Properties predicted by machine learning.

ML-HSE06 run on Ba2Tl6Sn3Te13(110) slab (Cmc21), from the bulk band edges finished: ionization energy = 4.97 eV
ML-r2SCAN with HSE06's shift run on Ge0.53C0.34Se0.13 glass (remark: a learned potential made the glass; this method failed a lab check) finished: predicted Tauc gap energy ET = 1.22 eV
ML-r²SCAN run on S0.69As0.31 glass (remark: a learned potential made the glass) finished: static relative permittivity = 7.6
ML-r²SCAN run on Zr7TiSn8S8 (P4/nmm) finished: predicted Eg = 0.00 eV
ML-r2SCAN with HSE06 band edges run on Ga3AlO6 (P-1), Au substituting for Al (Au_Al), in the growth that favours it most (remark: further charges may be stable) finished: defect formation enthalpy with the Fermi energy at midgap = 3.47 eV
ML-r²SCAN run on CeSc2F6(001) slab (C2/m) finished: γ_surf = 0.32 J/m2
ML-r2SCAN with HSE06 band edges run on TaRu on N-terminated diamond(001) (remark: this method failed a lab check) finished: n-type Schottky barrier = 3.41 eV
ML-r²SCAN run on Tl3GeTe3 (P-1) finished: formation energy per atom = -0.28 eV/atom
ML-r²SCAN run on LaAl2P3 (Cmc21) finished: ε(0) = 16.7
ML-r2SCAN with HSE06 band edges run on LaYO3 (Pnma), O vacancy, in the growth that favours it most (remark: further charges may be stable) finished: defect formation enthalpy with the Fermi energy at midgap = -0.58 eV
ML-r2SCAN with HSE06 band edges run on C30H18N6O4S12 (P-1), Si substituting for C (Si_C), in the growth that favours it most (remark: further charges may be stable) finished: defect formation enthalpy with the Fermi energy at midgap = 3.35 eV
ML-r²SCAN run on TaNbGaTi (P63mc) finished: predicted Eg = 0.00 eV
ML-r2SCAN+rVV10 with HSE06 band edges run on F-43m ZnTe(110) on R-3c Ga2O3(01-12) finished: barrier height for holes going from ZnTe to Ga2O3 = 3.12 eV
ML-r²SCAN run on Mg2P7Br (P-31m) finished: ε_elec from r2SCAN = 6.22
ML-r²SCAN run on potassium lutetium sulfide(0001) slab (P63/mmc) finished: ionization energy = 1.74 eV
ML-r²SCAN run on GeB2P2PbO10 (C2) finished: ε(0) = 13.7
ML-r²SCAN run on MgAuAl (P4/nmm), (001) surface finished: workfunction = 3.42 eV
ML-r²SCAN run on Sc3Ge(210) slab (I-4) finished: γ_surf = 1.36 J/m2
ML-BEEF-vdW, on RPBE's structures run on Nb4AlSnC2 (P-6m2), (11-22) surface finished: BEEF-vdW adsorption energy of COOH = -1.73 eV
ML-HSE06 run on CsPo2O6 (Fd-3m) finished: predicted Eg = 0.00 eV
ML-r²SCAN run on ScHfMg (P4mm) finished: plasma energy ħω_p = 2.85 eV
ML-r2SCAN+rVV10 run on interface between Cu3Au (111) and WO3 (001) (remark: this method failed a lab check) finished: reversible work per unit area to separate the interface into two free surfaces = 0.73 J/m2
ML-BEEF-vdW run on CaMgIn2Au (Pmmm) finished: formation energy per atom = -0.45 eV/atom
ML-r²SCAN run on Zn7Pt4Rh2(01-15) slab (R-3m) finished: γ_surf = 1.55 J/m2
ML-r²SCAN run on CaMg2Be6Al3As9 (P21/c) finished: bulk elastic modulus = 72 GPa
ML-r2SCAN+U run on CoI2O8 (Ama2), at 300 K finished: isotopically pure κph = 2.73 W/m-K
ML-r²SCAN run on Sr2CaTi (R3) finished: formation energy per atom = 0.18 eV/atom
ML-r²SCAN run on film of NiGa on Si (001), with Sb segregated at the interface finished: γ_int = 0.80 J/m2
ML-r²SCAN run on Sr2Y2Zn8S13 (Cm) finished: conduction-band effective mass = 0.53 m₀
ML-HSE06 run on CuMg14VO16 (Pmmm) finished: predicted Eg = 0.89 eV
ML-r²SCAN run on LaMg2PtIn (I4mm) finished: plasma energy ħω_p = 4.91 eV
ML-r²SCAN run on Hf2Zr6CdGa2Pt (P-62m) finished: plasma energy ħω_p = 3.09 eV